Machine-learning estimates, not calculations

According to ML-estimated r²SCAN+rVV10, a Hf₃Al₃C₅(0001) [P6₃/mmc]/B₁₃C₂(011̄2) [R3̄m] junction has a work per unit area to separate the interface into two free surfaces of 3.4 J m-2.
At the ML-estimated r²SCAN+rVV10 level, a Ni₂Si(101) [Pnma]/YGa₂(0001) [P6/mmm] junction shows a work per unit area to separate the interface into two free surfaces of 3.2 J m-2.